1. GaP(100) on a rhombohedral Al2O3(01-12) substrate, fit 2: ML-r2SCAN+rVV10 with HSE06 band edges hole barrier from GaP into Al2O3 3.66 eV
2. Sc4RhIn (space group F-43m), (211) surface: ML-r²SCAN surface energy γ 1.44 J/m2
3. ScGe contact to GaN(0001): ML-r²SCAN areal energy density of the interface 0.08 J/m2
4. LaAl3Te6 (space group C2/m): ML-r2SCAN+rVV10 average electron effective mass 0.51 m_e
5. crystalline Os3Tc on amorphous Al2O3 with 2 O/nm² between them: ML-r²SCAN (remark: a learned potential made the glass) unrelaxed interfacial separation energy per unit area 1.44 J/m2
6. Li2MgPuCl8 (lithium magnesium plutonium chloride) (space group P-1): ML-r2SCAN+rVV10 hole effective mass mh* 4.8 m_e
7. TaSe2–monolayer ZrSe2 interface: ML-r2SCAN+rVV10 unrelaxed separation energy per unit area 0.26 J/m2
8. Zr3Ni4B3Rh2(112) surface (space group I4/mmm): ML-r²SCAN Ead of H using r²SCAN -0.94 eV
9. ordered Ba1.5Ca1.5Ta0.5Nb0.5O5 (space group Immm): ML-r²SCAN predicted electronic band gap 0.00 eV
10. KCS (space group C2/m), neutral vacant S site, S-rich: ML-r2SCAN+rVV10 energy of formation 2.36 eV
11. glassy Zr0.71N0.18H0.11 (mass density 2.304 g cm⁻³): ML-r²SCAN (remark: a learned potential made the glass) zero-frequency dielectric constant 17.2
12. CsCrP2S7 (space group C2), (30-1) surface: ML-r²SCAN surface energy γ 0.19 J/m2
13. TiPtCu2 (space group P4/nmm): ML-r²SCAN predicted electronic band gap 0.00 eV
14. GaSe(0001) [P63/mmc] on an AlP(110) substrate: ML-r2SCAN+rVV10 with HSE06 band edges hole barrier from GaSe into AlP 0.73 eV
15. LiHZnGeS4 (space group Pc), (010) surface: an ML model of the study of adsorption in HSE06+D4 (starting from r2SCAN's structures) energy of adsorption of CO from the D4-corrected HSE06 hybrid functional -0.42 eV
16. Ga2V4O9 (gallium vanadium oxide) (space group P-3c1): ML-r2SCAN+rVV10 hole effective mass mh* 7.3 m_e